Machine-learning estimates (not simulated directly).

rhombohedral LaTiGa2 (10-14) [No. 166] / an ML model of the study of adsorption in HSE06 (starting from r2SCAN's structures) / adsorption energy E_ads of H at the HSE06 level: -0.83 eV
tetragonal Mg2MnSi2O7Cl [No. 100] / ML-HSE06 / estimated band gap E_g: 3.75 eV
hexagonal SnMn2F6 [No. 182] / ML-r2SCAN / shear modulus μ: 18.6 GPa
hexagonal Co5Ge [No. 189], neutral Ge monovacancy (V_Ge), germanium-rich environment / ML-r2SCAN / energy of formation: 1.45 eV
SiO2(001) (I-42d) covered by cubic SrSe(100) / ML-r2SCAN+rVV10 (remark: this method failed a lab check) / work per unit area to separate the interface into two free surfaces: 1.41 J/m^2
Ca0.8Al0.2O1.1–Ge interface / ML-r2SCAN with hybrid band edges (remark: a learned potential made the glass; this method failed a lab check) / conduction band lineup (Ca0.8Al0.2O1.1 measured from Ge): 2.38 eV
C9H8O2S [I-42m] / ML-r2SCAN+rVV10 / average electron effective mass: 4.6 m₀
tetragonal LaDyNi4P4 (103) [No. 123] / ML-r2SCAN / E_ads(H) from r2SCAN: 0.07 eV